{"compound": "glassy zinc tin zirconium indium oxide (Zn0.41Sn0.24Zr0.21In0.14O1.52)", "method": "ML-r2SCAN+rVV10", "remark": "a learned potential made the glass", "E [GPa]": 115}
{"compound": "MgBi2PdO6", "space_group": "R3", "system": "at 300 K", "method": "ML-DFT (r2SCAN)", "isotopically pure lattice thermal conductivity [W m⁻¹ K⁻¹]": 3.4}
{"compound": "OsReCN3", "space_group": "P2_1, #4", "method": "ML-DFT (r2SCAN)", "shear modulus G [GPa]": 232}
{"compound": "TiGe2 (111) on an InSb (111)B substrate, lattice match 3", "method": "ML-r2SCAN+rVV10 with HSE06 band edges", "remark": "this method failed a lab check", "n-type Schottky barrier [eV]": 0.04}
{"compound": "Rb5YO4", "space_group": "Pmmn, #59", "system": "calculated at 300 K", "method": "ML-DFT (r2SCAN)", "isotopically pure lattice thermal conductivity [W m⁻¹ K⁻¹]": 1.19}
{"compound": "Th2CN", "space_group": "I4/mmm, #139", "method": "ML-DFT (r2SCAN)", "predicted E_gap [eV]": 0.00}
{"compound": "1L-PtS2 supported on 1T-TaSe2", "method": "ML-r2SCAN+rVV10 with HSE06 band edges", "remark": "this method failed a lab check", "n-type Schottky barrier [eV]": 0.77}
{"compound": "glassy Se-As (16 at.% As, balance Se)", "method": "ML-r2SCAN+D3", "remark": "a learned potential made the glass", "predicted energy gap excluding band tails [eV]": 1.61}
{"compound": "AgCrO2(01-12) surface", "space_group": "R-3m, #166", "system": "from the bulk band edges", "method": "ML-hybrid DFT (HSE06)", "ionisation energy [eV]": 5.93}
{"compound": "CrRu4Ag3(001) surface", "space_group": "I4/mmm, #139", "method": "ML-DFT (r2SCAN)", "work function Φ [eV]": 4.07}
{"compound": "Y2Ni3PdSn4", "space_group": "P-4m2, #115", "method": "ML-DFT (r2SCAN)", "unscreened plasma frequency [eV]": 4.82}
{"compound": "LaPtI7", "space_group": "P2_1/c, #14", "method": "ML-DFT (r2SCAN)", "electron effective mass m* [m_e]": 1.80}
{"compound": "Cs2YCu4Tc3F27", "space_group": "I4/mmm, #139", "method": "ML-hybrid DFT (HSE06)", "predicted E_gap [eV]": 0.14}
{"compound": "PrCd3Ag2P15", "space_group": "R3m, #160", "method": "ML-DFT (r2SCAN)", "electron effective mass m* [m_e]": 0.41}
{"compound": "K2SnSi6O15", "space_group": "P2", "method": "ML-DFT (r2SCAN)", "electronic dielectric constant": 2.47}
{"compound": "Pb3HfO8(010) surface", "space_group": "P2/c, #13", "method": "ML-DFT (r2SCAN)", "surface energy γ [J m-2]": 0.95}
{"compound": "F-43m BAs(111)B on Fm-3m Mg2Sn(111)", "method": "ML-r2SCAN+rVV10 with HSE06 band edges", "valence band offset ΔE_v (positive if lower in Mg2Sn) [eV]": -0.17}
{"compound": "Nd2ZnTiO6", "space_group": "P21/c", "method": "ML-DFT (r2SCAN)", "shear modulus G [GPa]": 75}
{"compound": "CaMgBe(SO4)F4(100) surface", "space_group": "I-4m2, #119", "method": "ML-DFT (r2SCAN)", "surface energy γ [J m-2]": 0.52}
{"compound": "Sr2Ni3(010) surface", "space_group": "Cmce, #64", "method": "ML-DFT (r2SCAN)", "surface energy γ [J m-2]": 0.51}
{"compound": "glassy SiTaON (24 at.% Si, 9.3 at.% Ta, 57.3 at.% O and 9.3 at.% N)", "method": "ML-DFT (r2SCAN)", "remark": "a learned potential made the glass", "formation energy per atom [eV/atom]": -2.59}
{"compound": "KHgAsO4(100) surface", "space_group": "I-4, #82", "method": "ML-DFT (r2SCAN)", "ionisation energy [eV]": 7.23}
{"compound": "K2Se (111)/ZnSe (110) junction", "method": "ML-r2SCAN+rVV10", "remark": "this method failed a lab check", "work of separation (WoS) [J m-2]": 0.20}
{"compound": "CdS", "space_group": "Fm-3m, #225", "system": "F_S center", "method": "ML-r2SCAN with HSE06 band edges", "remark": "further charges may be stable", "charge-state transition level (0/+) referenced to the VBM [eV]": 1.20}
{"compound": "Ba0.5Sr0.5Hf0.25Ge0.75O3/La0.5Bi0.5ScO3 on KTaO3(001)", "method": "an ML model of a dielectric-dependent hybrid with spin–orbit coupling", "remark": "this method failed a lab check", "valence band offset ΔE_v (positive if lower in La0.5Bi0.5ScO3) [eV]": -1.05}
{"compound": "Pm-3m MgAg(110) on Cmcm HfSi2(001)", "method": "ML-r2SCAN+rVV10", "remark": "this method failed a lab check", "work of separation (WoS) [J m-2]": 1.89}
{"compound": "melt-quenched amorphous Co-B-Fe-P (20 at.% B, 14 at.% Fe and 8 at.% P, balance Co)", "method": "ML-DFT (r2SCAN)", "remark": "a learned potential made the glass; the modulus is about 15% above a fully relaxed glass's", "E [GPa]": 181}
{"compound": "La4Sc2Si2C", "space_group": "P4_2/mmc, #131", "method": "ML-DFT (PBEsol)", "bulk resistivity at room temperature [μΩ cm]": 141}
{"compound": "HfSi3O8", "space_group": "P-1, #2", "system": "v_Hf center", "method": "ML-r2SCAN with HSE06 band edges", "remark": "further charges may be stable", "charge-state transition level (0/+) referenced to the VBM [eV]": 1.14}
{"compound": "RhSb contact on N-terminated diamond (110)", "method": "ML-r2SCAN with HSE06 band edges", "remark": "this method failed a lab check", "n-type Schottky barrier [eV]": 2.39}
{"compound": "RbSmSiS4", "space_group": "P2_12_12_1, #19", "system": "v_Si center, Δμ at the growth limit of lowest defect ΔH_f", "method": "ML-r2SCAN+rVV10 with HSE06 band edges", "remark": "further charges may be stable", "defect formation energy at mid-gap [eV]": 1.77}
{"compound": "Ag2BiS3", "space_group": "P-1, #2", "method": "ML-DFT (r2SCAN)", "shear modulus G [GPa]": 14.1}